According to ML-r2SCAN with hybrid band edges, Ga2AsSb covered by Ga0.9Zn0.1O1.45 (remark: a learned potential made the glass; this method failed a lab check) has an electron injection barrier of 0.2 eV. According to an ML model of a dielectric-dependent hybrid+SOC, the BaxCa1−xHfO3 (x = 0.5)/BaHfxSn1−xO3 (x = 0.75) heterojunction grown on SrZr0.75Sn0.25O3(001) (remark: this method failed a lab check) has a hole barrier from Ba0.5Ca0.5HfO3 into BaHf0.75Sn0.25O3 of 0.0 eV. At the ML-r2SCAN level, Co4Ge (space group I4/m, No. 87) shows a formation energy of 0.0 eV atom⁻¹. At the ML-r2SCAN+rVV10 with HSE06 band edges level, the zirconium nitride (100)/α-In2Se3 monolayer (tetrahedral indium down) junction (remark: this method failed a lab check) shows an n-type Schottky barrier height of 0.0 eV. According to ML-HSE06, CoTa3(PO4)6 (space group R3m, No. 160) has an electronic part of the relative permittivity (εel) of 3.1. According to ML-r2SCAN, a neutral nickel vacancy in BaZrNi (space group Cmcm, No. 63) (Ni-rich conditions) has an E_f of 1.4 eV. At the ML-r2SCAN level, ScIr2 on β-Ga2O3(100) shows a γ_int of -1.3 J/m². According to ML-r2SCAN+rVV10, Pm-3m RuAl(110) on P4/nmm ThOS(001), fit 2 (remark: this method failed a lab check) has an ideal work of separation (W_sep) of 1.8 J/m².